| formula | space group | functional | result |
|---|---|---|---|
| ErRu4Al9Si6 | Pnma | ML-r2SCAN | ħω_p 1.71 eV |
| Sr5CaAg2 | I4/mcm, No. 140 | ML-r2SCAN | ħω_p 2.30 eV |
| Nb3Cu2Zn3 | Immm, No. 71 | ML-r2SCAN | ħω_p 4.37 eV |
| TbRuSi | Pnma | ML-r2SCAN | ħω_p 3.06 eV |
| Zr6InAg | P-6m2, No. 187 | ML-r2SCAN | ħω_p 2.37 eV |
| MnIr3Al2 | P-3m1, No. 164 | ML-r2SCAN | ħω_p 4.01 eV |
| NiZn6 | P4/mmm, No. 123 | ML-r2SCAN | ħω_p 7.37 eV |
| CaNi4C | P6/mmm, No. 191 | ML-r2SCAN, from the Fermi surface | ⟨ħω_p⟩ 2.80 eV |
| TaV2Ga2 | P4/mbm, No. 127 | ML-r2SCAN | ħω_p 2.93 eV |
| Mg2In4Ga4Au | P-4m2, No. 115 | ML-r2SCAN | ħω_p 6.11 eV |
| AuB4S3 | P3, No. 143 | ML-r2SCAN+rVV10 | ħω_p 2.04 eV |
| Y4Ti6GePd4Ru4 | I-42m, No. 121 | ML-r2SCAN | ħω_p 2.10 eV |
| Ti14Zn2Sb3As | I-4m2, No. 119 | ML-r2SCAN | ħω_p 1.82 eV |
| SrAgIn3 | R3m, No. 160 | ML-r2SCAN | ħω_p 5.05 eV |
| La21Al8C12Sb7 | Fm-3m, No. 225 | ML-r2SCAN | ħω_p 1.24 eV |
| C2Mg3Pd3 | Pmmm, No. 47 | ML-r2SCAN | ħω_p 4.35 eV |
| La8MgCd3Co4Te4 | P4/mmm | ML-r2SCAN+rVV10 | ħω_p 2.42 eV |
| CoTi12Si3 | I41md | ML-r2SCAN | ħω_p 1.70 eV |
| Y4BaSb2Se | P2/m, No. 10 | ML-r2SCAN | ħω_p 2.57 eV |
| HfTeSb | Pnma, No. 62 | ML-r2SCAN | ħω_p 2.61 eV |
| Ti2Tc2C3 | C2/m, No. 12 | ML-r2SCAN | ħω_p 3.36 eV |
| HfPt6Al6 | Immm | ML-r2SCAN | ħω_p 3.71 eV |
| CeAg2UO2S2 | P4mm, No. 99 | ML-r2SCAN | ħω_p 0.73 eV |
| La2YCu2 | P4/mbm, No. 127 | ML-r2SCAN | ħω_p 2.82 eV |